triclinic Mg₁₅ZrTi₁₆O₄₈ (#2), neutral missing oxygen atom, O-rich conditions by ML-r2SCAN => formation enthalpy 6.0 eV